Neither calculated nor measured, every value below is a machine-learned model's estimate of what the named method would find. Some random noise has been added.

In this work, the pair binding strength (energy by which the neutral pair lies below its separate neutral constituents) for wurtzite AlN with an extra Zn atom between lattice sites sitting right next to an interstitial Ti atom at the ML-HSE06 level is 0.36 eV.
The ML-HSE06 pair binding strength (energy by which the neutral pair lies below its separate neutral constituents) for interstitial Ti directly beside the Fe_i defect in C (Fd-3m) is about 4.92 eV.
Density functional theory with ML-r2SCAN puts the minimum segregation energy (interface minus semiconductor interior, at the most favourable site) for amorphous Al0.6Hf0.4O1.7 on SiGe(001) with the P-on-Si substitution at the interface (remark: an idealized interface; a learned potential made the glass) at -0.9 eV.
With the ML-HSE06 functional, the binding energy for the nearest-neighbour configuration of a vacancy left by a missing Ca atom and Si at a site normally held by F in fluorite CaF2 (remark: all defects neutral) works out to 7.6 eV.
Next is one Na atom in an interstitial position next to Pd at an interstitial site in silicon, where ML-HSE06 puts the binding energy (energy released when two neutral defects form a neutral pair) at 0.98 eV.
For the S interstitial sitting between the ScIr film and the Si(110) surface (remark: an idealized interface), the solute segregation energy (energy with the dopant at its preferred interface site less that with it in the semiconductor) expected from ML-r2SCAN is -3.7 eV.
[ML-r2SCAN] The relaxed interfacial work of separation for Pd(111)/RuO2(100) (rutile structure) with an amount of C equivalent to 1 ML between film and substrate (remark: not checked against measurements) is 1.60 J/m2.
For an extra Hf atom between lattice sites at the Si(001) face beneath a layer of Rh2Ge (remark: an idealized interface), the segregation energy (minimum dopant energy over interface sites minus its energy within the semiconductor) at the ML-r2SCAN level of theory is -3.17 eV.
The segregation energy (minimum dopant energy over interface sites minus its energy within the semiconductor) that ML-r2SCAN assigns to V3Si on Si(110) with the Zn_Si substitutional defect at the interface (remark: an idealized interface) is about -1.67 eV.
With exchange and correlation described by ML-HSE06, the trapping energy (energy released when the neutral cluster binds one more neutral interstitial) for a single Mo interstitial held at a single As4V defect in germanium is about 2.05 eV.
We report the ML-HSE06 neutral complex binding energy for the 1NN complex of interstitial Al with a single S atom replacing O in wurtzite ZnO as about -0.6 eV.
In the case of Zr(0001) bonded to Ti-ended aluminium diboride-type TiB2(0001) with 1.4e15 atoms/cm² of Mn in between (remark: not checked against measurements), the work of adhesion (energy per area to part the interface into relaxed surfaces, leaving the impurity where the energy is lower) from ML-r2SCAN is 4.9 J/m2.
The value we adopt for the ML-HSE06 pair binding energy (neutral charge states, negative if unbound) of a complex of the Pt-on-Ce substitution and a single O interstitial at nearest-neighbour separation in CeO2 is about 0.4 eV.
Q: What is the ML-r2SCAN+rVV10 relaxed work of adhesion for a film of Cu(001) on TiSi-ended Ti5Si3(10-11) (Mn5Si3 structure) with B at 12.3 atoms per nm² at the interface (remark: this method has passed no lab check, and failed one on pairs that react)? A: about 3.1 J/m².
In this work, the binding energy (neutral pair relative to its separate neutral parts, positive if bound) for the first-neighbour pair formed by the S_O substitutional defect and Ag occupying one Ti site in anatase TiO2 at the ML-HSE06 level is 1.3 eV.
In the case of the Ti/Si(001) heterointerface hosting the N_Si substitutional defect (remark: an idealized interface), the segregation energy (final minus initial energy as the dopant leaves the semiconductor interior for the best interface site) from ML-r2SCAN is -3.2 eV.
